Estimates for ideal, clean interfaces

cubic Co(110) deposited on orthorhombic SrSn(010)
functional: ML-estimated r²SCAN+rVV10
ideal work of separation (W_sep): 1.7 J/m²

hexagonal ZrB2(11-20) deposited on HfO2(100) (Pca2_1)
functional: ML-estimated r²SCAN+rVV10
remark: this method failed a lab check: work of separation
ideal work of separation (W_sep): 2.3 J/m²